Values estimated by a neural network for known or invented materials (not calculations):

According to ML-r²SCAN with spin–orbit coupling, CuC2N4H3 [P2_1/c] has a valence-band spin-splitting coefficient α of 0.0000 eV Å.
At the ML-r²SCAN with HSE06 band edges level, BAs(110) contacted by ZrRh3 (remark: this method failed a lab check) shows a p-type Schottky barrier of 0.29 eV.